Output of a DFT surrogate for possibly hypothetical materials (not first-principles results)

formula; symmetry; method; predicted band gap [eV]
tetragonal Cu7ZnAu8F32; No. 97; ML-PBE0; 0.17